# Values estimated by a neural network for real and hypothetical materials (not calculations)

1. ordered Hg0.5Zn0.5S (Pmn2_1, no. 31), Cu dopant on a Hg site (CuHg), defect formation energy minimized over growth conditions: ML-r2SCAN with HSE06 band edges (remark: further charges may be stable) E_form (E_F at midgap) 0.22 eV
2. (H3O)UVO6 (P2_1/c, no. 14): ML-r2SCANh electronic part of the relative permittivity (ε_el) 3.43
3. Zr7TaC8 (Fm-3m, no. 225), (3 3 1) surface: ML-r²SCAN electron work function 3.34 eV
4. film of Mg3Co on ZrO2: ML-r²SCAN (remark: a learned potential made the glass) unrelaxed work of separation 1.85 J/m²
5. Os2TiSi (Fm-3m, no. 225): ML-r²SCAN mean linear CTE at 300 K 5.9 ×10⁻⁶ K⁻¹
6. LuMnGe2 (Pbam, no. 55), neutral missing Mn atom (VMn), Mn-rich: ML-r²SCAN defect formation enthalpy ΔH_f 1.13 eV
7. NbC(100)/SnO2(100): ML-r2SCAN+rVV10 (remark: this method failed a lab check) work per unit area to separate the interface into two free surfaces 1.64 J/m²
8. WNi4 on ZnO(10-10): ML-r2SCAN with HSE06 band edges (remark: this method failed a lab check) E_c − E_F at the interface 0.05 eV
9. a-(La2O3)0.733(Ta2O5)0.171(TiO2)0.095: ML-r²SCAN (remark: a learned potential made the glass) low-frequency dielectric constant 24.9
10. a-(Nb2O5)0.56(In2O3)0.44: ML-r²SCAN (remark: a learned potential made the glass) low-frequency dielectric constant 20.0
11. wurtz-stannite Ag2CdGeS4, (0 1 0) surface: ML-r²SCAN ionization potential 5.65 eV
12. ZnThN2 (P3m1), N vacancy: an ML model of the study of a defect (r2SCAN+rVV10, against HSE06's band edges) (remark: further charges may be stable) E_f(defect) at E_F = (E_V + E_C)/2 for the most favorable chemical potentials 1.25 eV
13. TaPt2Rh (P4/mmm, no. 123): ML-r²SCAN predicted VBM–CBM gap 0.00 eV
14. film of HfY on HfSiO4: ML-r²SCAN (remark: a learned potential made the glass) unrelaxed work of separation 2.91 J/m²
15. BaGe2O5 (Cmce, no. 64), N dopant on an O site (NO): ML-r2SCAN with HSE06 band edges (remark: further charges may be stable) E(0/−1) - E_VBM 1.78 eV
16. TlMgScCl6 (P-31c, no. 163): ML-r2SCAN+D4 (remark: without LO-TO splitting) highest-frequency Γ mode without LO–TO splitting 354 cm-1
17. a-In42Ge40Sb7Se11 (at.%): ML-r²SCAN (remark: a learned potential made the glass) low-frequency dielectric constant 28.9
18. AgBe16Sn8Al7Si32 (P2, no. 3): ML-r²SCAN ΔH_f 0.04 eV/atom
19. LaScO3–KTa0.75Sb0.25O3 heterointerface, strained to PbTiO3 (001): an ML model of a dielectric-dependent hybrid+SOC (remark: this method failed a lab check) conduction band step from LaScO3 to KTa0.75Sb0.25O3 -2.49 eV
20. Co3SnGeS2 (R-3m, no. 166): ML-HSE06 predicted VBM–CBM gap 0.03 eV
21. Y17RuTaMo2O36 (P1, no. 1), (0 0 1) surface: ML-r²SCAN γ_surf 1.13 J/m²
22. VRh3/AlN(0001) stack: ML-r²SCAN specific interfacial energy 2.24 J/m²
23. AgFeCl3 (R-3, no. 148): ML-r²SCAN bulk elastic modulus 35.7 GPa
24. MoC(11-20)/SrMoO4(001): ML-r2SCAN+rVV10 with HSE06 band edges (remark: this method failed a lab check) E_c − E_F at the interface 0.76 eV